Within ML-r²SCAN+rVV10, a neutral vacant lanthanum site in LaGeBi (No. 63) (La-rich) is found to have an energy of formation of 4.66 eV.
A neutral vacant nitrogen site in Zr3TaN2 (No. 11) (N-rich) was studied in ML-r2SCAN meta-GGA, where its energy of formation equals 3.99 eV.
Within ML-r2SCAN meta-GGA, a neutral Re vacancy in ReMn3C (Pm-3m) (Re-rich) is found to have an energy of formation of 1.49 eV.
Within ML-r2SCAN meta-GGA, a neutral Ga vacancy in Sc4Pd7Ga6 (Im-3m) (Ga-rich) is found to have an energy of formation of 2.10 eV.